Output of a DFT surrogate for possibly hypothetical materials.

With ML-HSE06 + SOC, we obtain for the junction between In0.4375Ga0.5625As and In0.25Al0.375Ga0.375As0.25Sb0.75 (substrate: GaAs(001)) (remark: this method failed a lab check) a conduction band offset of In0.25Al0.375Ga0.375As0.25Sb0.75 with respect to In0.4375Ga0.5625As of 0.5 eV.
Calculations on a stack with a mixed oxide of boron (75%) and germanium (25%) between amorphous SiO2 and amorphous HfO2 with ML-r2SCAN (remark: a learned potential made the glass; this method failed a lab check; the HfO2 is largely crystalline) yield a ΔV_th of -0.15 V.
With ML-r2SCAN, we obtain for HfIn4Ni4O14 (C2/c) (temperature: 300) a mean κ_lat at 300 K with no phonon–isotope scattering (r2SCAN phonon BTE) of 4 W m-1 K-1.
With ML-r2SCAN, we obtain for a (210) slab of cobalt orthosilicate (Fd-3m) a γ_surf of 1.5 J/m^2.
Calculations on NdZn2Si2 (I4/mmm) with ML-PBEsol yield a compression modulus of 95 GPa.
Calculations on a (211) slab of RhNi (Pm-3m) with ML-r²SCAN+rVV10 yield a work function φ of 4.8 eV.
Calculations on a (111) slab of Ta3Os (P4/nmm) with ML-r2SCAN yield an adsorption energy E_ads of H at the r2SCAN level of -1.1 eV.
With ML-HSE06, we obtain for La3PuO7 (Cmcm) a predicted band gap of 2.9 eV.
With ML-r²SCAN+rVV10, we obtain for a (311) slab of La2Pt (C2/m) a γ_surf of 0.9 J/m^2.
With ML-r2SCAN, we obtain for Ba3(LaO3)As (P-1) a static k value of 29.
Calculations on a (110) slab of NbGe5 (P-1) with ML-r2SCAN yield a work function φ of 4.5 eV.
Calculations on amorphous Al0.7In0.3O1.5 on GaN with ML-r²SCAN with hybrid band edges (remark: a learned potential made the glass; this method failed a lab check) yield a conduction-band offset ΔE_c (Al0.7In0.3O1.5 relative to GaN) of 0.3 eV.